Surrogate-model predictions

According to ML-DFT-HSE06, Mo migration by the interstitial mechanism in BeO (space group P63mc) (wurtzite, charge +2) has a migration barrier of 2.11 eV. At the ML-predicted DFT-HSE06 level, Br on N's site next to a vacancy of Si in β-Si3N4 (space group P63/m) (remark: shallow levels aren't counted) shows a transition level ε(+/0) measured from the VBM of 1.15 eV. According to ML-DFT-r2SCAN, W migration by the interstitial mechanism in GaAs (space group F-43m) (zinc-blende, charge +4) has a migration barrier of 1.73 eV. At the ML-DFT-r2SCAN level, P diffusing interstitially in carborundum (space group F-43m, cubic) (3C, charge state -1) shows a migration barrier of 1.54 eV. According to surrogate DFT-r2SCAN, the Te–vacancy pair moving on the O sublattice in hafnium(IV) oxide (space group Pca21, orthorhombic) (polar orthorhombic, charge state 0) has a migration barrier of 3.66 eV. According to estimated DFT-HSE06, B on Si's site next to Hf on Si's site in alpha-quartz SiO2 (space group P3221) (remark: shallow levels aren't counted) has a transition level ε(+/0) measured from the VBM of 0.33 eV. At the ML-estimated DFT-HSE06 level, the F–N complex (F_O–N_i) in anatase titanium(IV) oxide shows an association energy (F_O[+] + N_i[-] ⇌ (F_O-N_i)[0], > 0 is attractive) of 0.28 eV. According to ML-DFT-HSE06, the Br–C complex (Br_N–C_Ga) in wurtzite gallium mononitride has an association energy (Br_N[0] + C_Ga[+] ⇌ (Br_N-C_Ga)[+], > 0 is attractive) of 2.04 eV. At the surrogate DFT-HSE06 level, Ta diffusing interstitially in aluminium arsenide (space group F-43m, cubic) (zinc-blende, charge state +4) shows a migration barrier of 1.97 eV. According to ML-DFT-r2SCAN, Pt diffusing interstitially in zirconium(IV) oxide (space group P42/nmc, tetragonal) (tetragonal, charge state +4) has a migration barrier of 2.58 eV. According to surrogate DFT-HSE06, the B–Y complex (B_Al–Y_Al) in corundum (aluminum(III) oxide) (remark: shallow levels aren't counted) has a transition level ε(2+/+) measured from the VBM of 0.29 eV. According to ML-estimated DFT-HSE06, Ru migration by the vacancy mechanism in Si (space group Fd-3m) (diamond-cubic, on Si's site, paired with a vacancy of Si, charge 0) has a migration barrier of 1.92 eV. At the ML-predicted DFT-HSE06 level, the Be–Hf complex (Be_Zr–Hf_Si) in zircon (ZrSiO4) (remark: shallow levels aren't counted) shows a transition level ε(+/0) measured from the VBM of 0.6 eV. According to ML-predicted DFT-HSE06, the F–Y complex (F_O–Y_Hf) in hafnon (hafnium(IV) silicate) (remark: shallow levels aren't counted) has a transition level ε(+/0) measured from the VBM of 0.03 eV. According to surrogate DFT-HSE06, Mg on Ge's site next to interstitial H in rutile GeO2 (space group P42/mnm) has an association energy (Mg_Ge[-] + H_i[+] ⇌ (Mg_Ge-H_i)[0], > 0 is attractive) of 1 eV. At the surrogate DFT-r2SCAN level, Fe migration by the interstitial mechanism in SnO2 (space group P42/mnm) (rutile, charge +1) shows a migration barrier of 0.23 eV. According to ML-estimated DFT-HSE06, Al on Sc's site next to Ga on Sc's site in cubic Sc2O3 (space group Ia-3) (remark: shallow levels aren't counted) has a transition level ε(+/0) measured from the VBM of 0.62 eV. According to estimated DFT-r2SCAN, the Ge–vacancy pair moving on the Rh sublattice in elemental rhodium (space group Fm-3m, cubic) (fcc) has a migration barrier of 1.51 eV. At the ML-estimated DFT-r2SCAN level, I migration by the interstitial mechanism in ZnTe (space group F-43m) (zinc-blende, charge -1) shows a migration barrier of 0.93 eV. According to ML-estimated DFT-HSE06, Mn diffusing interstitially in red copper oxide (space group Pn-3m, cubic) (cuprite, charge state +1) has a migration barrier of 0.55 eV. At the ML-DFT-r2SCAN level, Sb migration by the interstitial mechanism in Ge (space group Fd-3m) (diamond-cubic, charge +1) shows a migration barrier of 0.78 eV. At the ML-DFT-HSE06 level, W migration by the interstitial mechanism in Ga2O3 (space group C2/m) (β-phase, charge +3) shows a migration barrier of 1.46 eV. According to ML-DFT-HSE06, the Ag–B complex (Ag_Zr–B_Zr) in ordered Hf0.5Zr0.5O2 (space group Pc, monoclinic) (ordered alloy) has an association energy (Ag_Zr[-] + B_Zr[0] ⇌ (Ag_Zr-B_Zr)[-], > 0 is attractive) of 1.23 eV. According to surrogate DFT-HSE06, the In–P complex (In_Y–P_O) in cubic yttrium sesquioxide (space group Ia-3, cubic) (remark: shallow levels aren't counted) has a transition level ε(7+/5+) measured from the VBM of 0.76 eV.